compound  symmetry  method  VB1–VB2 splitting [eV]
Sc6MoO12  R-3  ML-r2SCAN  0.010
cubic Tm₃Bi₃SbAu₃  No. 220  ML-r2SCAN  0.001